Surrogate-model predictions for known or invented materials

1. Ba3Ir2Se7 in P-1, No. 2, (001)-oriented surface: ML-r2SCAN+rVV10 valence band maximum below the vacuum level 3.9 eV
2. ZnTl2CuF6 in Fm-3m, No. 225, (111)-oriented surface: ML-r2SCAN meta-GGA valence band maximum below the vacuum level 5.9 eV
3. BeInAsTe in Cc, No. 9, (010)-oriented surface: ML-r2SCAN+rVV10 valence band maximum below the vacuum level 5.3 eV
4. RaBON in R3c, No. 161, (11-20)-oriented surface: ML-r2SCAN+rVV10 valence band maximum below the vacuum level 2.4 eV
5. Sr2La2O5 in Cmce, No. 64, (100)-oriented surface: ML-r2SCAN meta-GGA valence band maximum below the vacuum level 3.7 eV
6. TiO(SO4) in Pnma, No. 62, (101)-oriented surface: ML-r2SCAN meta-GGA valence band maximum below the vacuum level 8.4 eV
7. Mg2HgS3 in Fdd2, (111) surface: ML-r2SCAN meta-GGA valence band maximum below the vacuum level 6.2 eV
8. AlTaO4 in I-4m2, No. 119, (100)-oriented surface: ML-r2SCAN meta-GGA valence band maximum below the vacuum level 7.3 eV
9. SnPoO3 in P2_1/c, No. 14, (010)-oriented surface: ML-r2SCAN meta-GGA valence band maximum below the vacuum level 5.0 eV
10. NaBa3TaO6 in R-3c, (11-20) surface: ML-r2SCAN meta-GGA valence band maximum below the vacuum level 3.4 eV
11. SrMgAsF in P4/nmm, No. 129, (102)-oriented surface: ML-r2SCAN meta-GGA valence band maximum below the vacuum level 3.8 eV
12. TiAl15AgGe2O30 in Pbcn, No. 60, (101)-oriented surface: ML-r2SCAN meta-GGA valence band maximum below the vacuum level 6.9 eV
13. Pa2PbO7 in R-3m, No. 166, (0001)-oriented surface: ML-r2SCAN meta-GGA valence band maximum below the vacuum level 7.2 eV
14. ZnBe4Se5 in P21, (001) surface: ML-r2SCAN+rVV10 valence band maximum below the vacuum level 6.3 eV
15. C8H20N6NiS2 in P-1, No. 2, (010)-oriented surface: ML-r2SCAN+rVV10 valence band maximum below the vacuum level 4.2 eV
16. NbO(VO4) in Pnma, (101) surface: ML-r2SCAN meta-GGA valence band maximum below the vacuum level 8.2 eV
17. CoTi4(PO4)6 in R-3, No. 148, (01-15)-oriented surface: ML-r2SCAN+U valence band maximum below the vacuum level 7.6 eV
18. Y2SnTe4 in C2/m, No. 12, (001)-oriented surface: ML-r2SCAN+rVV10 valence band maximum below the vacuum level 5.0 eV
19. YBiAl2O6 in Pmc2_1, No. 26, (110)-oriented surface: ML-r2SCAN meta-GGA valence band maximum below the vacuum level 6.2 eV
20. Lu2Zn6Th2O6Se7 in P-4m2, No. 115, (100)-oriented surface: ML-r2SCAN meta-GGA valence band maximum below the vacuum level 5.1 eV
21. Cd2ZnTe2S in P3m1, No. 156, (11-20)-oriented surface: ML-r2SCAN+rVV10 valence band maximum below the vacuum level 5.6 eV
22. CaSn3Ge4Te8 in Cm, (20-1) surface: ML-r2SCAN+rVV10 valence band maximum below the vacuum level 4.6 eV
23. Mn2Ni4O11 in C2/c, (001) surface: ML-r2SCAN meta-GGA valence band maximum below the vacuum level 6.7 eV
24. Cs2Zn3Te2S2 in Ima2, (010) surface: ML-r2SCAN meta-GGA valence band maximum below the vacuum level 3.7 eV
25. Sr4SnO6 in R-3c, (0001) surface: ML-r2SCAN meta-GGA valence band maximum below the vacuum level 4.2 eV
26. NiGa2GeO6 in P-3m1, No. 164, (10-10)-oriented surface: ML-r2SCAN+U valence band maximum below the vacuum level 6.5 eV
27. BaZrGe2O7 in C2, No. 5, (20-1)-oriented surface: ML-r2SCAN meta-GGA valence band maximum below the vacuum level 6.3 eV
28. CaMgRh2O5 in P6_3/mmc, No. 194, (10-12)-oriented surface: ML-r2SCAN meta-GGA valence band maximum below the vacuum level 4.2 eV
29. Mg2SnAs2O9 in C2/c, No. 15, (100)-oriented surface: ML-r2SCAN meta-GGA valence band maximum below the vacuum level 7.7 eV
30. RbGdMo2O8 in P2_1/c, No. 14, (001)-oriented surface: ML-r2SCAN meta-GGA valence band maximum below the vacuum level 6.7 eV
31. Li5Ga10Nb3V2N20 in P21, (001) surface: ML-r2SCAN meta-GGA valence band maximum below the vacuum level 5.2 eV
32. Mg3Si5As6 in R3, No. 146, (0001)-oriented surface: ML-r2SCAN meta-GGA valence band maximum below the vacuum level 4.8 eV